Surrogate-model predictions

- o-hafnia (Pca2₁, No. 29), defect pair of substitutional yttrium on the hafnium site and a vanadium interstitial defect: surrogate HSE06 binding energy (positive if they attract) (Y_Hf(0) + vanadium_i(+3) → Y_Hf–vanadium_i(+3)) 0.37 eV
- Co, mobile interstitial N, hcp: ML-r2SCAN energy barrier for diffusion (excluding formation) 1.16 eV
- beta-Si3N4, lanthanum at a silicon site paired with substitutional titanium on the silicon sublattice: ML-predicted HSE06 (remark: shallow levels aren't counted) transition level above valence band (-1/-2) 4.24 eV
- zinc-blende GaP, interstitial Be and the V_P defect side by side: ML-estimated HSE06 charge-conserving binding energy for v_P(-1) + Be_i(+2) → v_P–Be_i(+1) 2.18 eV
- monoclinic ZrO2, 1NN complex of the C_i defect with Zn at a site normally held by Zr: surrogate HSE06 (remark: shallow levels aren't counted) ε(-1/-2) − E_V 3.72 eV
- TaN (P-6m2), As on the Ta site paired with a Ta vacancy, WC-type: estimated r2SCAN diffusion barrier 3.21 eV
- HfSiO4 (I41/amd), nearest-neighbour pair of the O monovacancy and substitutional Re on the Si site: surrogate HSE06 binding energy (positive if they attract) (Re_Si(+3) + v_O(+2) → Re_Si–v_O(+5)) -1.93 eV
- tetragonal SnO, first-neighbour pair formed by the C interstitial and Y on the Sn sublattice: ML-predicted HSE06 binding energy at E_F = mid-gap 0.1 eV
- cubic GaAs, interstitial vanadium atom neighboring F replacing As: ML-HSE06 binding energy Eb ((F_{As}-vanadium_{i})^-1 formed from F_{As}^0 + vanadium_{i}^0 + e⁻, isolated defects minus complex) 1.7 eV
- In2O3 (Ia-3), interstitially diffusing Mo in the +2 charge state, bixbyite: surrogate r2SCAN migration barrier 1.6 eV
- zinc-blende InP, carbon replacing a phosphorus atom next to gallium in place of one indium atom: ML-estimated HSE06 binding energy (positive if they attract) (C_P(-1) + Ga_In(0) → C_P–Ga_In(-1)) -0.07 eV
- Sc2O3 (Ia-3), Mn migration by the vacancy mechanism, bixbyite, on Sc's site, paired with a vacancy of Sc, charge -4: surrogate r2SCAN migration barrier 2.27 eV
- 3C-SiC (F-43m), Ba_Si-H_i complex: ML-HSE06 binding energy, neutral complex from neutral partners 3.19 eV
- tetragonal SrTiO3, Re_Sr-Sc_Sr pair: ML-HSE06 (remark: shallow levels aren't counted) thermodynamic charge transition level (+2/+1) from the valence band 3.02 eV
- LiTaO3, interstitial Br [+3], rhombohedral: ML-predicted HSE06 energy barrier for diffusion (excluding formation) 2.09 eV
- Cu2O (Pn-3m), C migration by the interstitial mechanism, cuprite, charge +4: estimated r2SCAN activation energy for migration 1.08 eV